| Formula | Functional | Remark | Valence offset (film less substrate) [eV] |
|---|---|---|---|
| rhombohedral Ga₂O₃(0001) on top of tetragonal ZrO₂(100), lattice match 2 | ML-r²SCAN+rVV10 with HSE06 band edges | - | 0.0 |
| SnF₄(001) on top of TlInS₂(0001) | ML-r²SCAN+rVV10 with HSE06 band edges | - | -5.6 |
| TbPO₄(100) on top of rhombohedral ScSe(0001) | ML-r²SCAN+rVV10 with HSE06 band edges | 4f levels left out | -4.8 |
| PbSe(110) on top of BaS(100) | ML-r²SCAN+rVV10 with HSE06 band edges | - | 1.4 |
| Li₃Sb(110) on top of Al₂TiO₅(010) | ML-r²SCAN+rVV10 with HSE06 band edges | - | 4.2 |
| Mg₂SiO₄(010) on top of ZrGeO₄(001) | ML-r²SCAN+rVV10 with HSE06 band edges | - | 0.2 |
| hexagonal CuAlO₂(101̄0) on top of cubic PbTiO₃(100) | ML-r²SCAN+rVV10 with HSE06 band edges | - | 1.0 |
| LiF(100) on top of ZnGeN₂(100) | ML-r²SCAN+rVV10 with HSE06 band edges | - | -4.2 |
| P2/c MgWO4(110) on F-43m InP(110) | ML-r²SCAN+rVV10 with HSE06 band edges | - | -3.2 |
| tetragonal HfO₂(100) on top of Ge₃N₄(101̄0) | ML-r²SCAN+rVV10 with HSE06 band edges | - | -1.8 |
| Pnnm FeAs2(001) on P63/mmc LaSeF(10-12) | ML-r²SCAN+rVV10 with HSE06 band edges | - | 1.1 |
| Cs₂O(0001) on top of Cu₂CdSnTe₄(001) | ML-r²SCAN+rVV10 with HSE06 band edges | - | 0.0 |